Surrogate-model predictions

FeAs2 (101) (Pnnm)/CsN3 (112) (I4/mcm) / estimated r2SCAN+rVV10 / W_sep 0.58 J/m^2
PdCu3 (110) (Pm-3m)/Pt (100) (Fm-3m) / estimated r2SCAN+rVV10 / W_sep 3.98 J/m^2
NiGe (111) (MnP type)–Hf (0001) interface / estimated r2SCAN+rVV10 (remark: this method has passed no lab check, and failed one on pairs that react) / W_sep 3.81 J/m^2
Os (0001) (P6_3/mmc)/MoO2 (10-1) (P2_1/c) / estimated r2SCAN+rVV10 / W_sep 2.74 J/m^2
Mo3Ge (111) (Pm-3n)/TlErS2 (0001) (R-3m) / estimated r2SCAN+rVV10 (remark: this method failed a lab check: work of separation) / W_sep 1.4 J/m^2
MoO2 (10-1) (P2_1/c)/Y3Ge4 (001) (Cmcm) / estimated r2SCAN+rVV10 / W_sep 1.7 J/m^2
Y5Ge3 (0001) (P6_3/mcm)/InP (111)B (F-43m) / estimated r2SCAN+rVV10 (remark: this method failed a lab check: work of separation) / W_sep 2.36 J/m^2
PrCd (111) (Pm-3m)/YSi2 (10-11) (P6/mmm) / estimated r2SCAN+rVV10 / W_sep 1.98 J/m^2